All results below come from a machine-learned surrogate that estimates what the named method would give; none is a calculation or measurement. Some random noise has been added.

Based on estimated HSE, the total binding energy (energy released on assembling the neutral cluster from isolated neutral defects) for the Bi2TeV cluster in diamond-cubic germanium (Fd-3m) is estimated at 5.4 eV.
Estimated HSE interstitial trapping energy for the Pt_i defect held at a vacancy whose nearest neighbours include three B in diamond-cubic Ge (remark: all defects neutral): 3.7 eV.
Property: binding energy (positive if they attract) (between neutral defects); system: Nb on Ge's site next to interstitial Fe in zinc-blende SiGe (F-43m, an ordered alloy); estimated HSE value: 1.6 eV.
Question: For interstitial iron attached to a cluster of three Zn substituted next to a vacancy in diamond-cubic Ge (Fd-3m), what is the interstitial trapping energy (energy before capture minus energy after, neutral charge states throughout) in estimated HSE? Answer: 2.1 eV.
Entry for a Sc interstitial complexed with an Ag interstitial in zinc-blende Si₀.₅Ge₀.₅ (ordered alloy structure): estimated HSE association energy (> 0 is attractive) for neutral defects = 1.2 eV.
Estimated HSE puts the interstitial binding energy (relative to the existing neutral cluster and a distant neutral interstitial, positive if bound) for the complex formed when a single ruthenium interstitial joins a dopant-vacancy complex of composition In4V in diamond cubic Si (Fd-3m) at 1.37 eV.
In the case of a substitutional Sb impurity at the Si site adjacent to a substitutional vanadium impurity at the Si site in zincblende SiGe (alloy with ordered site occupancy), the binding energy E_b (positive if bound) for neutral pair from neutral constituents from estimated HSE is 0.6 eV.
For reference, the estimated HSE association energy for neutral defects (positive if bound) for indium replacing germanium next to interstitial cobalt in zinc-blende Si0.5Ge0.5 (compositionally ordered alloy) is 1.60 eV.
Estimated binding energy (positive if they attract) (between neutral defects) for a Se substitutional on Si paired with a Ni substitutional on Si in zinc-blende SiGe (compositionally ordered alloy) (estimated HSE): 1.68 eV.
The estimated HSE number for the pairing energy (> 0 is attractive) for neutral pair from neutral constituents of Sr on Si's site next to interstitial Zr in zinc-blende SiGe (F-43m, an ordered alloy) is 2.6 eV.
System: a monovacancy with two As substituted in its first shell in diamond-cubic Ge (Fd-3m, #227) after capturing a single sodium interstitial (remark: all defects neutral); functional: estimated HSE; binding energy of the added interstitial: about 1.7 eV.
If estimated HSE is used for Re on Ge's site next to vanadium on Ge's site in zinc-blende SiGe (F-43m, an ordered alloy), the resulting E$_b$ (neutral pair from neutral constituents, positive means attraction) is 1.5 eV.
System: a C–Ni defect pair (CGe–NiGe) in diamond-cubic germanium; functional: estimated HSE; binding energy (positive if they attract) (between neutral defects): 0.1 eV.
In this work, the binding energy of the complex (neutral pair from neutral constituents, isolated defects minus complex) for Cl on Si's site next to Co on Si's site in diamond cubic Si (Fd-3m) at the estimated HSE level is 2.10 eV.
In the estimated HSE description of a Ru-vacancy complex (VGe–RuGe) in diamond-cubic germanium (No. 227), the complex binding energy for neutral defects (> 0 is attractive) is 1.4 eV.
The estimated HSE value of the E_bind for neutral defects (positive if bound) for a nearest-neighbor Hf(Si)–Sn(Si) pair in diamond cubic elemental silicon (Fd-3m, cubic) is 0.76 eV.
In this work, the binding energy of the complex for neutral pair from neutral constituents (energy released on pairing) for substitutional Re on the Ge site next to substitutional Zr on the Ge site in zinc-blende Si$_{0.5}$Ge$_{0.5}$ (F$\bar{4}$3m, alloy with ordered site occupancy) at the estimated HSE level is 0.6 eV.
Entry for a monovacancy with three Sn substituted in its first shell in silicon after capturing the Ag_i defect (remark: all defects neutral): estimated HSE binding energy of the added interstitial = 2.4 eV.
